Estimates from a network trained on simulations for possibly hypothetical materials (not calculations)

Q: What does ML-r2SCAN+U give for orthorhombic FeO$_{6}$Y$_{3}$ (space group Cmc2$_{1}$, #36)?
A: The S-wave velocity V$_{S}$ is 3.5 km/s.